Formula & Symmetry & Case & Method & Remark & Result \\
\hline
BaCu3Si2 & P6/mmm & (30-31) surface & ML-r²SCAN & - & surface energy 0.57 J/m² \\
TiAl$_3$ (001)/Zr$_2$N$_2$S (0001) junction & - & - & ML-r2SCAN+rVV10 & this method failed a lab check & work of separation 2.41 J/m² \\